# ML estimates for materials that may not exist

ML-DFT-r2SCAN predicts that BScF6 (space group Fm-3m) has a hole effective mass of 4.7 mₑ.
ML-r2SCAN+rVV10 gives trigonal KCaCeBr₆ (space group No. 163) a hole effective mass of 47 mₑ.
ML-DFT-r2SCAN predicts that monoclinic NaSbP₂S₆ (space group No. 4) has a hole effective mass of 2.13 mₑ.
ML-DFT-r2SCAN predicts that monoclinic NaCu₂BNb₂O₈(OH)₂ (space group No. 15) has a hole effective mass of 8.9 mₑ.
ML-DFT-r2SCAN gives tetragonal HfZr₂Au₄Sn₄ (space group No. 121) a hole effective mass of 0.61 mₑ.
ML-DFT-r2SCAN predicts that monoclinic LiZn₃Pu₂O₉ (space group No. 8) has a hole effective mass of 5.6 mₑ.
ML-DFT-r2SCAN gives rhombohedral Rb₂Ba(TeO₃)₂ (space group No. 166) a hole effective mass of 5.6 mₑ.
ML-DFT-r2SCAN predicts that orthorhombic Sr₂WO₅ (space group No. 63) has a hole effective mass of 2.84 mₑ.